Note: every value here is a machine-learned estimate of the named method's result; none was calculated or measured. Some random noise has been added.

Question: For a complex of H on the N sublattice and interstitial Mo at nearest-neighbour separation in GaN (remark: all defects neutral), what is the pair binding energy in ML-HSE06? Answer: 3.9 eV.
What does ML-HSE06 give for the pair dissociation energy (energy needed to split the neutral pair into isolated neutral defects) of a complex of the Bi-on-Zn substitution and the S_Se substitutional defect at nearest-neighbour separation in ZnSe (F-43m)? 1.2 eV.
The value we adopt for the ML-HSE06 pairwise binding energy of bixbyite In2O3 with the Fe_In substitutional defect sitting right next to an interstitial Zr atom (remark: all defects neutral) is 2.0 eV.
The pair binding energy (neutral charge states, negative if unbound) for one C atom in place of a host S atom next to vanadium at an interstitial site in bulk 2H-WS2, according to ML-HSE06, is about 2.6 eV.
For the complex binding energy (sum of the two neutral formation energies minus that of the neutral pair) for the nearest-neighbour pair of the Li_C substitutional defect and Sb occupying one C site in diamond, the ML-HSE06 value is 9.3 eV.
The table lists the ML-HSE06 neutral-pair binding energy (positive when the pair is more stable than its separate neutral parts) for the first-neighbour pair formed by the Bi_O substitutional defect and Bi at a site normally held by O in θ-Al2O3 as 0.7 eV.
For the nearest-neighbour configuration of Mn substituting for Sr and the Bi-on-O substitution in SrTiO3 (I4/mcm), the ML-HSE06 pair binding energy (energy of the isolated neutral defects minus that of the neutral pair) is 5.5 eV.
With ML-HSE06, the neutral-pair binding energy (positive when the pair is more stable than its separate neutral parts) for the Te_Se substitutional defect paired with an added Ag atom on top of the layer at nearest-neighbour distance in monolayer WSe2 is 0.6 eV.
The ML-HSE06 value of the association energy (energy released on pairing, with all species neutral) for the W_Sn substitutional defect in the first coordination shell of the Au interstitial in SnO2 (P42/mnm) is 0.14 eV.
Property: binding energy (drop in energy from two distant neutral defects to one neutral pair); system: the first-neighbour pair formed by one Mo atom in an interstitial position and interstitial Mn in zinc-blende InP; ML-HSE06 value: about 2.3 eV.
Next is a defect pair in HfO2 (P21/c) with one Bi atom in place of a host O atom next to one Bi atom in place of a host O atom, where ML-HSE06 puts the pairing energy (isolated neutral defects minus neutral pair, positive if bound) at about 1.5 eV.
With exchange and correlation described by ML-HSE06, the neutral-pair binding energy for the Zn-on-Mo substitution paired with Bi on the S sublattice at nearest-neighbour distance in monolayer MoS2 is 1.35 eV.
The short answer is that the ML-HSE06 defect-pair binding energy (all species neutral, positive for attraction) for the first-neighbour pair formed by substitutional Co on the Ge site and the Au_Ge substitutional defect in GeO2 (P3121) is 1.7 eV.
The pair binding strength (energy by which the neutral pair lies below its separate neutral constituents) for a vacancy left by a missing Ga atom directly beside one Au atom in place of a host Ga atom in wurtzite GaN, according to ML-HSE06, is 1.12 eV.
With ML-HSE06, the binding energy for the nearest-neighbour configuration of the F_Se substitutional defect and an extra Zr atom between lattice sites in ZnSe (F-43m) (remark: all defects neutral) is 1.6 eV.
The ML-HSE06 prediction for the pair dissociation energy (energy needed to split the neutral pair into isolated neutral defects) of a pair of adjacent defects in In2O3 comprising a single C interstitial and a single Zn atom replacing In is about 1.95 eV.
For a pair of adjacent defects in hafnon, HfSiO4 comprising one Au atom in an interstitial position and substitutional Ru on the Hf site, the ML-HSE06 pair binding energy (energy of the isolated neutral defects minus that of the neutral pair) is about 2.41 eV.
Q: What is the ML-HSE06 pair binding energy (energy of the isolated neutral defects minus that of the neutral pair) for the nearest-neighbour pair of Fe substituting for Cu and the Cu monovacancy in Cu2O? A: 1.79 eV.
